Provenance: each value below was estimated by a machine-learned model emulating the named method, and none was calculated or measured. Some random noise has been added.

For a film of AgMg(110) on rutile-type IrO2(100) with 10.6 O atoms per square nanometre at the interface (remark: this method has passed no lab check, and failed one on pairs that react), the ML-predicted r2SCAN+rVV10 relaxed separation work is 2.5 J/m2.
Question: For the Cr(110)/TaN(001) (rock salt structure) interface with O at 0.20 monolayer coverage (remark: this method has passed no lab check, and failed one on pairs that react), what is the relaxed interfacial work of separation in ML-predicted r2SCAN+rVV10? Answer: 2.8 J/m2.
Result for Ir(001) deposited over Cl at a coverage of 0.45 ML on rutile-type RuO2(110) (remark: this method has passed no lab check, and failed one on pairs that react), ML-predicted r2SCAN+rVV10 level, relaxed work of separation (impurity left on the energetically preferred surface): 0.43 J/m2.
If you need the segregation energy (best interface site versus semiconductor bulk, negative values favour pile-up) for N substituting for Si located at the Si(110)/Ti boundary (remark: an idealized interface), ML-predicted r2SCAN gives -2.9 eV.
Next is substitutional Li and a single Mg atom replacing Si on neighbouring sites in silicon, where ML-predicted HSE06 puts the neutral-pair binding energy at 2.6 eV.
In the ML-predicted r2SCAN description of Pt(111) on Pt-ended delafossite-type PtCoO2(0001) with 6.3 atoms/nm² of N between them (remark: not checked against measurements), the relaxed work of separation is 2.2 J/m2.
Method: ML-predicted r2SCAN; property: best-site segregation energy; structure: S at a site normally held by Ge at the interface between Eu and Ge(001) (remark: an idealized interface); value: -5.5 eV.
ML-predicted r2SCAN puts the interfacial segregation energy (energy at the preferred interface site, taking the semiconductor interior as zero) for O at an interstitial site at the junction of YPd3 and Si(001) (remark: an idealized interface) at 0.1 eV.
[ML-predicted HSE06] The pair binding energy (energy of the isolated neutral defects minus that of the neutral pair) for the nearest-neighbour configuration of the Zn adatom and Ni at a site normally held by Mo in monolayer MoSe2 is 2.64 eV.
The ML-predicted r2SCAN functional places the segregation energy (final minus initial energy as the dopant leaves the semiconductor interior for the best interface site) for the Ta_i defect sitting between the Mo3Ge (A15) film and the SiGe(110) surface (remark: an idealized interface) at about -2.86 eV.
For an interface holding 4.3 atoms/nm² of S between Au(111) and KCl(001) (rock salt structure) (remark: not checked against measurements), the work of separation (relaxed, with the impurity staying on whichever surface gives the lower energy) expected from ML-predicted r2SCAN is about 0.04 J/m².
Q: What is the ML-predicted r2SCAN interface segregation energy (referenced to the dopant inside the semiconductor, negative if the best interface site attracts it) for Mg substituting for Si sitting between the TiCu film and the Si(001) surface (remark: an idealized interface)? A: about -3.57 eV.
